Estimates for ideal, clean interfaces

Pnma CoB(110) on P4/nmm SnO(001) | ML-estimated r²SCAN+rVV10 (remark: this method failed a lab check: work of separation) | ideal work of separation: 1.8 J m-2
cubic HoHg(100) deposited on cubic MgIn$_{2}$S$_{4}$(100) | ML-estimated r²SCAN+rVV10 (remark: this method failed a lab check: work of separation) | ideal work of separation: 3.2 J m-2
tetragonal Sn(110) deposited on orthorhombic MoP$_{2}$(021) | ML-estimated r²SCAN+rVV10 | ideal work of separation: 1.7 J m-2
hexagonal MoP(0001) deposited on rhombohedral ZnPtF$_{6}$(01$\bar{1}$2) | ML-estimated r²SCAN+rVV10 (remark: this method failed a lab check: work of separation) | ideal work of separation: 3.4 J m-2
hexagonal LaGa$_{2}$(10$\bar{1}$1) deposited on tetragonal NbP(101) | ML-estimated r²SCAN+rVV10 | ideal work of separation: 2.2 J m-2
hexagonal BaAg$_{5}$(10$\bar{1}$0) deposited on cubic LaCd(100) | ML-estimated r²SCAN+rVV10 | ideal work of separation: 2 J m-2
cubic FeNi$_{3}$(100) deposited on cubic Mo$_{3}$Ge(100) | ML-estimated r²SCAN+rVV10 | ideal work of separation: 4.9 J m-2
orthorhombic Cu$_{2}$CdSiS$_{4}$(110) deposited on orthorhombic GeSe(100) | ML-estimated r²SCAN+rVV10 | ideal work of separation: 0.3 J m-2
P4132 Ta3Al2C(100) on P4/mmm TlAlF4(001) | ML-estimated r²SCAN+rVV10 (remark: this method failed a lab check: work of separation) | ideal work of separation: 1 J m-2
cubic Ge(100) deposited on cubic MgIn$_{2}$S$_{4}$(100) | ML-estimated r²SCAN+rVV10 | ideal work of separation: 1.1 J m-2
cubic SrMg(111) deposited on hexagonal Ru(0001) | ML-estimated r²SCAN+rVV10 | ideal work of separation: 2.6 J m-2
tetragonal ZrH$_{2}$(101) deposited on cubic Ca(111) | ML-estimated r²SCAN+rVV10 | ideal work of separation: 1.3 J m-2
cubic Pd(110) deposited on orthorhombic YF$_{3}$(101) | ML-estimated r²SCAN+rVV10 (remark: this method failed a lab check: work of separation) | ideal work of separation: 0.5 J m-2
cubic Ag$_{2}$O(100) deposited on cubic CsBr(110) | ML-estimated r²SCAN+rVV10 | ideal work of separation: 0.8 J m-2
SrSn(010) grown on K₂PtCl₆(110) | ML-estimated r²SCAN+rVV10 (remark: this method failed a lab check: work of separation) | ideal work of separation: 1.5 J m-2
trigonal Sb$_{2}$Te(0001) deposited on hexagonal NiSb(10$\bar{1}$1) | ML-estimated r²SCAN+rVV10 | ideal work of separation: 1.1 J m-2
cubic SrTl(100) deposited on W(100) (Im$\bar{3}$m) | ML-estimated r²SCAN+rVV10 | ideal work of separation: 2.7 J m-2
cubic Cu(111) deposited on orthorhombic TiB(210) | ML-estimated r²SCAN+rVV10 | ideal work of separation: 3.4 J m-2
hexagonal MoP(0001) deposited on hexagonal YCu$_{5}$(11$\bar{2}$1) | ML-estimated r²SCAN+rVV10 | ideal work of separation: 3.8 J m-2
orthorhombic Nb$_{3}$B$_{4}$(001) deposited on orthorhombic P(010) | ML-estimated r²SCAN+rVV10 (remark: this method failed a lab check: work of separation) | ideal work of separation: 2.5 J m-2
cubic Al(100) deposited on trigonal BaMg$_{2}$Bi$_{2}$(0001) | ML-estimated r²SCAN+rVV10 (remark: this method failed a lab check: work of separation) | ideal work of separation: 0.9 J m-2
cubic ZrRh$_{3}$(100) deposited on cubic PrMg(111) | ML-estimated r²SCAN+rVV10 | ideal work of separation: 3.8 J m-2
tetragonal CaZnF$_{4}$(001) deposited on orthorhombic ZnGeN$_{2}$(010) | ML-estimated r²SCAN+rVV10 | ideal work of separation: 2 J m-2
hexagonal C(0001) deposited on orthorhombic Ca$_{3}$SiO(110) | ML-estimated r²SCAN+rVV10 (remark: this method failed a lab check: work of separation) | ideal work of separation: 0.6 J m-2
I41/amd WB(001) on P6/mmm ScB2(10-11) | ML-estimated r²SCAN+rVV10 | ideal work of separation: 4.2 J m-2
Fd-3m YIr2(110) on Pm-3m PrMg(110) | ML-estimated r²SCAN+rVV10 | ideal work of separation: 3.5 J m-2
cubic CoSi$_{2}$(111) deposited on rhombohedral BiI$_{3}$(0001) | ML-estimated r²SCAN+rVV10 (remark: this method failed a lab check: work of separation) | ideal work of separation: 0.5 J m-2
tetragonal PrOBr(001) deposited on tetragonal MgSb$_{2}$O$_{6}$(001) | ML-estimated r²SCAN+rVV10 | ideal work of separation: 0.6 J m-2
cubic Cu(111) deposited on cubic Cs$_{2}$TeBr$_{6}$(111) | ML-estimated r²SCAN+rVV10 (remark: this method failed a lab check: work of separation) | ideal work of separation: 0.7 J m-2
cubic NdPt$_{2}$(100) deposited on trigonal Co$_{2}$AlSi$_{2}$(01$\bar{1}$1) | ML-estimated r²SCAN+rVV10 | ideal work of separation: 3.2 J m-2
hexagonal Ta$_{4}$AlC$_{3}$(0001) deposited on cubic SrO(100) | ML-estimated r²SCAN+rVV10 (remark: this method failed a lab check: work of separation) | ideal work of separation: 1 J m-2
film of TiAl(101) on rutile-structured OsO$_{2}$(110) | ML-estimated r²SCAN+rVV10 (remark: this method has passed no lab check, and failed one on pairs that react) | ideal work of separation: 4.2 J m-2